Machine-learning estimates, not calculations

* I4/mcm CuAl2(101) on Im-3m Na(110): ML-estimated r2SCAN+rVV10 W$_{sep}$ 1.2 J/m2
* Hf$_{3}$Ge(110) grown on NbIr$_{3}$(110): ML-estimated r2SCAN+rVV10 W$_{sep}$ 6.44 J/m2
* PdSb$_{2}$(100) grown on LiO(10$\bar{1}$2): ML-estimated r2SCAN+rVV10 (remark: this method failed a lab check: work of separation) W$_{sep}$ 1.07 J/m2
* Cs(111) grown on KInTe$_{2}$(100): ML-estimated r2SCAN+rVV10 (remark: this method failed a lab check: work of separation) W$_{sep}$ 0.9 J/m2
* HoHg(100) grown on SrAg$_{5}$(10$\bar{1}$0): ML-estimated r2SCAN+rVV10 W$_{sep}$ 2.39 J/m2
* PdCoO$_{2}$(01$\bar{1}$2) grown on LiAlGe(110): ML-estimated r2SCAN+rVV10 (remark: this method failed a lab check: work of separation) W$_{sep}$ 2.11 J/m2
* TiN(001) on Ta-ended Ta2B(001) (CuAl2 structure): ML-estimated r2SCAN+rVV10 (remark: this method has passed no lab check, and failed one on pairs that react) W$_{sep}$ 3.8 J/m2
* HfGeTe$_{4}$(010) grown on Cu$_{3}$NbSe$_{4}$(110): ML-estimated r2SCAN+rVV10 W$_{sep}$ 0.4 J/m2
* CaAg(010) grown on AgI(110): ML-estimated r2SCAN+rVV10 (remark: this method failed a lab check: work of separation) W$_{sep}$ 1.16 J/m2
* ScPt(110) grown on NaH(100): ML-estimated r2SCAN+rVV10 (remark: this method failed a lab check: work of separation) W$_{sep}$ 0.69 J/m2
* SrRuO$_{3}$(010) grown on MgSe(100): ML-estimated r2SCAN+rVV10 (remark: this method failed a lab check: work of separation) W$_{sep}$ 1.62 J/m2
* bcc W(111) grown on BaMoO$_{4}$(001): ML-estimated r2SCAN+rVV10 (remark: this method failed a lab check: work of separation) W$_{sep}$ 1.97 J/m2